Values estimated by a neural network for possibly hypothetical materials (not simulated directly)

When GaNi6Ta (space group Cccm, no. 66) is calculated with ML-r2SCAN, the compression modulus is 224 GPa. We ran ML-r²SCAN+D3 on amorphous Si12Ge19Te25Se44 (remark: a learned potential made the glass) and found that its ΔE_form is -0.2 eV atom⁻¹. When amorphous Zr0.8Dy0.2O1.9/SiGe is calculated with ML-r²SCAN with hybrid band edges (remark: a learned potential made the glass; this method failed a lab check; 4f levels left out), the electron barrier height is 1.7 eV. We ran ML-r2SCAN on Y2FeRhO6 (space group P21/c) and found that its compression modulus is 201 GPa.